Predictions of a model fitted to DFT for known or invented materials (not simulated directly).

formula & space group & method & E(next same-spin CB) − E(lowest CB) [eV] \\
\hline
MgFeV2O7 & P21/c & ML-r2SCAN+U & 0.00 \\
SrZn$_{2}$Cu$_{2}$TeO$_{8}$ & I4/mmm & ML-DFT-r2SCAN & 0.02 \\
MgIn$_{2}$VO$_{6}$ & P1 & ML-r2SCAN+U & 0.16 \\
Na2PuCuBi2Se6 & R32 & ML-DFT-r2SCAN & 0.06 \\
NH$_{4}$V(NH$_{3}$)O(PO$_{4}$) & P2$_{1}$ & ML-r2SCAN+U+rVV10 & 0.00 \\
Rb$_{2}$LaGdF$_{8}$ & I$\bar{4}$ & ML-DFT-r2SCAN & 0.01 \\
Li$_{6}$Mn$_{5}$Ge$_{3}$P$_{7}$O$_{34}$ & Pbcn & ML-r2SCAN+U & 0.21 \\
CuCo$_{3}$O$_{4}$ & R$\bar{3}$m & ML-r2SCAN+U & 0.43 \\